# Estimates from a network trained on simulations for known or invented materials

Calculations on the In$_{0.75}$Ga$_{0.25}$P/In$_{0.3125}$Al$_{0.375}$Ga$_{0.3125}$P interface (substrate: InP(001)) with ML-HSE06 with spin–orbit coupling (remark: this method failed a lab check) yield a valence band step from the second layer to the first layer of 0.00 eV.
Calculations on interstitial O in ordered Sr$_{0.5}$Ca$_{0.5}$O (R$\bar{3}$m, No. 166) (under the most favorable growth conditions for the defect) with ML-r2SCAN with HSE06 band edges (remark: further charges may be stable) yield a ΔH$_{f}$ (E$_{F}$ = E$_{VBM}$ + E$_{g}$/2) of 1.96 eV.
With ML-DD-RSH-CAM, we obtain for a Br substitutional on Cl (Br_Cl) in Al₂Cl₈CsK (#148) (remark: further charges may be stable) an ε(+1/0) − E$_{v}$ of 2.81 eV.
Calculations on amorphous GaLaO3 on GaAs with ML-r2SCAN with hybrid band edges (remark: a learned potential made the glass; this method failed a lab check) yield a conduction band discontinuity (insulator relative to the semiconductor) of 1.40 eV.
Calculations on LuNaSe$_{2}$ (R$\bar{3}$m, No. 166) with ML-r2SCAN+rVV10 and HSE06 yield an ε$_{∞}$ of 5.37.
Calculations on AuFeMg$_{2}$N (P4/mmm, No. 123) with ML-DFT-r2SCAN yield an estimated band gap E$_{g}$ of 0.00 eV.
Calculations on a Pt$_{2}$Ge$_{3}$(100)/tetragonal HfO$_{2}$(100) stack with ML-r2SCAN+rVV10 (remark: this method failed a lab check) yield a work per unit area to separate the interface into two free surfaces of 1.37 J/m2.
Calculations on Bi$_{2}$KCs$_{3}$O$_{5}$ (Cm, No. 8) with ML-r2SCAN+rVV10 yield a m$_{h}$* of 7.3 m0.
Calculations on Cs2AsP2 (Fmmm) with ML-r2SCAN+rVV10 yield a m$_{h}$* of 0.74 m0.
With ML-DFT-HSE06, we obtain for K$_{4}$OCl$_{2}$ (I$\bar{4}$2d, No. 122) an estimated band gap E$_{g}$ of 3.03 eV.
Calculations on GaFe$_{3}$Sb (P$\bar{6}$m2, No. 187) with ML-DFT-r2SCAN yield an elastic shear modulus of 45.1 GPa.
Calculations on the (100) surface of HfPd6In (P4/mmm) with an ML model of the study of adsorption in HSE06 (starting from r2SCAN's structures) yield an energy of adsorption of COOH from the Heyd–Scuseria–Ernzerhof (HSE06) functional of -1.28 eV.
With ML-DD-r2SCANH with spin-orbit coupling, we obtain for Nb$_{4}$La$_{3}$AcTe$_{12}$Se$_{4}$ (I222, No. 23) an estimated band gap E$_{g}$ of 0.72 eV.
Calculations on a SrTa$_{2}$O$_{6}$(101)/CaPtO$_{3}$(010) heterostructure with ML-r2SCAN+rVV10 with HSE06 band edges yield a valence band step from the substrate to the film of -1.31 eV.
Calculations on the In–Sn antisite pair in Au$_{4}$Sn$_{3}$InYLa (I4/mmm, No. 139) (charge: 0) with ML-DFT-r2SCAN yield a formation energy of a close antisite pair of 0.03 eV.
With ML-DFT-r2SCAN, we obtain for ReZrN$_{2}$ (Pnma, No. 62) a formation energy of -0.95 eV/atom.
With ML-DFT-r2SCAN, we obtain for a-SiO$_{2}$/a-HfO$_{2}$ (oxide layer: 75% Po + 25% Pa) (remark: a learned potential made the glass; this method failed a lab check; the HfO2 is largely crystalline) a threshold voltage shift ΔV$_{th}$ of -0.830 V.
With ML-r2SCAN+U, we obtain for Ti$_{3}$GaO$_{6}$ (R3, No. 146) (remark: without LO-TO splitting) an ω$_{max}$(Γ) of 662 cm-1.
With ML-r2SCAN+rVV10, we obtain for Pb$_{2}$Rb$_{2}$Te$_{3}$ (I2$_{1}$3, No. 199) a bulk modulus K of 16.1 GPa.
With ML-DFT-r2SCAN, we obtain for Lu24O33(PO4)2 (P222) an electron band mass of 0.54 m0.
Calculations on ZrGe on AlSb(001) with ML-r2SCAN with HSE06 band edges (remark: this method failed a lab check) yield an n-SBH of 0.88 eV.
Calculations on In$_{2}$Pt$_{4}$Rh$_{2}$B (I4/mmm, No. 139) with ML-DFT-r2SCAN yield an elastic shear modulus of 62 GPa.
Calculations on SnAl$_{2}$ZnN$_{4}$ (I$\bar{4}$, No. 82) (temp. 300 K) with ML-DFT-r2SCAN yield a lattice contribution to thermal conductivity in the isotopically pure limit of 56 W/m-K.
Calculations on Bi$_{3}$Ni$_{2}$Zr$_{2}$K (P3m1, No. 156) with ML-DFT-r2SCAN yield an ε$_{∞}$ of 17.6.
Calculations on amorphous Zr$_{0.61}$Sr$_{0.39}$O$_{0.755}$N$_{0.57}$ with ML-r2SCAN+rVV10 (remark: a learned potential made the glass) yield an elastic modulus (E) of 90 GPa.
With ML-DFT-HSE06, we obtain for a (110) slab of Zn$_{2}$Ba$_{3}$H$_{2}$O$_{5}$ (Immm, No. 71) (from the bulk band edges) an ionization potential (IP) of 4.79 eV.
With ML-DFT-r2SCAN, we obtain for a (2$\bar{1}$$\bar{1}$2) slab of TiTlKF$_{6}$ (P312, No. 149) an ionization potential (IP) of 7.48 eV.
Calculations on amorphous Ge28Te42Se30 with ML-DFT-r2SCAN (remark: a learned potential made the glass) yield a static relative permittivity of 16.3.
Calculations on IrO$_{2}$(110)/monolayer PtSe$_{2}$ with ML-r2SCAN+rVV10 yield an unrelaxed interfacial cleavage energy of 0.77 J/m2.
Calculations on amorphous (Y$_{2}$O$_{3}$)$_{0.371}$(SiO$_{2}$)$_{0.387}$(Al$_{2}$O$_{3}$)$_{0.194}$(Ta$_{2}$O$_{5}$)$_{0.048}$ with an ML model of a learned potential yield a density ρ of 4.32 g cm⁻³.
Calculations on AlW$_{3}$V$_{4}$ (R3m, No. 160) with ML-DFT-r2SCAN yield an unscreened plasma frequency of 3.18 eV.
Calculations on amorphous Ni41Zn41P18 oxide with ML-DFT-r2SCAN (remark: a learned potential made the glass) yield a static relative permittivity of 10.4.